## InYTe2 (space group P4/mmm)
ML-r2SCAN+rVV10 results
Drude plasma frequency: 1.88 eV

## R-3m RbSmSe2(10-14) on Fddd Ag2SeO4(011)
ML-r2SCAN+rVV10 with HSE06 band edges results
remark: 4f levels left out
band offset VBM(RbSmSe2) − VBM(Ag2SeO4): 1.28 eV

## Np2Cs2O7 (space group C2/m), neutral O vacancy (V_O), at the O-rich extreme
ML-DFT (r2SCAN) results
E_f: 2.72 eV

## YCu2GeGa (space group P4/nmm)
ML-DFT (r2SCAN) results
predicted E_gap: 0.00 eV

## a-Ga–Ge–Sb–Te–Se (15 at.% Ga, 10 at.% Ge, 19 at.% Sb, 45 at.% Te and 11 at.% Se)
an ML model of a learned potential results
ρ: 5.48 g cm⁻³

## a-ZnAlSnOx (Zn:Al:Sn = 50:30:20)
ML-r2SCAN+rVV10 results
remark: a learned potential made the glass
E: 116 GPa

## amorphous Zr62Sc24Zn14 oxide
ML-r2SCAN with HSE06's shift results
remark: a learned potential made the glass; this method failed a lab check
predicted Eg (Tauc): 5.13 eV

## a-Si-Al-B-O-N (cation ratio Si:Al:B = 61:34:5, N/(N+O) = 0.58)
ML-r2SCAN with HSE06's shift results
remark: a learned potential made the glass; this method failed a lab check
predicted Eg (Tauc): 4.97 eV

## amorphous Fe33Co31Al14Sr22
ML-DFT (r2SCAN) results
remark: a learned potential made the glass
formation energy: 0.08 eV atom⁻¹

## tungsten carbide-structured TaN (10−10) covered by Pb (111)
ML-r2SCAN+rVV10 results
remark: this method failed a lab check
work of separation (WoS): 0.88 J/m^2

## CrMn3Y15S27 (space group P63/mmc), absolute temperature 300 K
ML-r2SCAN+rVV10 results
lattice thermal conductivity without isotope scattering: 1.41 W m-1 K-1

## ordered Na0.6Li0.4I0.6Cl0.4 (space group I4/mmm)
ML-r2SCAN+rVV10 results
valence-band hole effective mass: 1.89 m_e

## Sb2O3 (100) covered by TiN (001)
ML-r2SCAN+rVV10 results
remark: this method failed a lab check
work of separation (WoS): 0.34 J/m^2

## a-Si-Zr-O-N (cation ratio Si:Zr = 90:10, N/(N+O) = 0.4)
ML-r2SCAN+rVV10 results
remark: a learned potential made the glass
formation energy: -2.16 eV atom⁻¹

## WY3N5 (space group P21/c)
ML-DFT (r2SCAN) results
predicted E_gap: 1.88 eV

## Ni2In3 on a ZnO (000-1) substrate
ML-r2SCAN with HSE06 band edges results
remark: this method failed a lab check
electron injection barrier: 0.34 eV

## PuUK2O6 (space group Fm-3m)
ML-DFT (r2SCAN) results
predicted E_gap: 0.93 eV

## a-LaSiSrOx (La:Si:Sr = 43:42:15)
ML-DFT (r2SCAN) results
remark: a learned potential made the glass
formation energy: -3.39 eV atom⁻¹

## V(110) on Pt2Si(100) (ThH2 structure)
ML-r2SCAN+rVV10 results
remark: this method failed a lab check
work of separation (WoS): 4.52 J/m^2

## Cs2KScH6 (space group Fm-3m), (110) surface
ML-DFT (r2SCAN) results
ionization potential: 4.75 eV

## Ni3Si on an AlGaAs2 (001) substrate
ML-r2SCAN with HSE06 band edges results
remark: this method failed a lab check
electron injection barrier: 0.94 eV

## SnIn2Ti (space group P2/m)
ML-DFT (r2SCAN) results
predicted E_gap: 0.00 eV

## Ti4RaBa3O12 (space group I4mm), Fe dopant on a Ti site (Fe_Ti)
an ML model of the study of a defect (r2SCAN, against HSE06's band edges) results
remark: further charges may be stable
defect formation energy (DFE) with EF at the center of the band gap, under defect-favoring growth conditions: 0.18 eV

## Zn–Zr–Ni metallic glass (50 at.% Zn, 45 at.% Zr and 5 at.% Ni)
ML-DFT (r2SCAN) results
remark: a learned potential made the glass; the modulus is about 15% above a fully relaxed glass's
E: 87 GPa